Compound, Space group, System, Functional, Remark, Result
VS2–1L WS2 interface, -, -, ML-r²SCAN+rVV10 with HSE06 band edges, this method failed a lab check, electron barrier 1.66 eV
C8H13NO7, P-1, -, ML-r²SCAN+rVV10, -, formation energy -0.62 eV/atom
Sr4PBr5, "Amm2, #38", -, ML-r2SCAN, -, electronic permittivity by r2SCAN 3.58
amorphous HfO2/Os3Nb interface, -, -, ML-r2SCAN, a learned potential made the glass; this method failed a lab check, effective work function 4.16 eV
amorphous S18Sb10Se72, -, -, ML-r²SCAN+rVV10, a learned potential made the glass, formation energy 0.04 eV/atom
AlAuMn, "P6_3/mmc, #194", (0001) surface, ML-r2SCAN, -, work function 3.75 eV
Ga, "Fm-3m, #225", dilute limit of Ir doping, ML-r2SCAN, -, heat of solution from its element -0.90 eV
HfRhAg3O5, "P-31m, #162", -, ML-r2SCAN, -, formation energy -1.40 eV/atom
amorphous Ge13Ga7S68Se12, -, -, ML-r²SCAN+D3, a learned potential made the glass, formation energy -0.15 eV/atom
Co3Ce3Sb3Te11, "Immm, #71", (011) surface, an ML model of the study of adsorption in HSE06 (starting from r²SCAN+rVV10's structures), -, adsorption energy of H by HSE06 -0.12 eV
CdZnS2, R3m, -, an ML model of an optimally tuned hybrid with spin-orbit coupling, -, estimated band gap 2.95 eV
amorphous Si0.44B0.3Mg0.26O0.73N0.573, -, -, ML-r²SCAN+rVV10, a learned potential made the glass, formation energy -2.00 eV/atom